About these data: all values are estimated by a machine-learned model of the named method and are neither calculated nor measured. Some random noise has been added.

Checked the surrogate HSE06 binding energy (positive if they attract) (between neutral defects) for Ca on Ge's site next to O on Si's site in zinc-blende SiGe (F-43m, an ordered alloy) and got 3.7 eV.
Property: binding energy (positive if they attract) (between neutral defects); system: interstitial Pd next to interstitial Pd in diamond cubic Si (Fd-3m); surrogate HSE06 value: about 1.11 eV.
Checked the surrogate r2SCAN+rVV10 work of adhesion (energy per area to part the interface into relaxed surfaces, leaving the impurity where the energy is lower) for NiAl(110) on NiSi2(110) with aluminum at 9.8 atoms per nm² trapped beneath the film (remark: this method has passed no lab check, and failed one on pairs that react) and got 2.6 J m-2.
Within surrogate HSE06, the interstitial trapping energy for the defect in Si (silicon) made by adding an extra ruthenium atom between lattice sites to a cluster of one Ga substituted next to a vacancy (remark: all defects neutral) comes to about 4.0 eV.
System: the Pd(111)/Al-terminated LiAlO2(101) junction incorporating 7.2 oxygen atoms per square nanometre (remark: this method failed a lab check: a work of adhesion's change between two substrates); functional: surrogate r2SCAN+rVV10; relaxed separation energy per unit area: about 1.01 J m-2.
The interface segregation energy (lowest-energy interface site minus semiconductor bulk site) for the HfAl3 (D023)/Ge(110) interface with one nickel atom in an interstitial position (remark: an idealized interface), according to surrogate r²SCAN, is -2.3 eV.
Applied to a pair made of a vanadium interstitial defect and N substituting for P in InP, surrogate HSE06 gives the pair binding energy (neutral pair from neutral constituents, positive = bound) as 1.5 eV.
